compound & symmetry & theory & half the trace of the surface stress tensor (tensile positive) [N/m] \\
\hline
Sc3LaTeSe2N2(100) slab & Pnnm, orthorhombic & ML-r2SCAN & 0.7 \\